Estimated by a model fitted to DFT

monoclinic HfO2, (Y_Hf + V_Hf) complex / estimated hybrid DFT (HSE06) / binding energy Eb (Fermi level at the host's own trapped hole's level, positive = bound): 0.16 eV
4H-SiC (P63mc), (B_C + F_C) complex / ML-predicted hybrid DFT (HSE06) / binding energy Eb (B_C′ + F_C^• -> (B_C–F_C)^×, positive = bound): 1 eV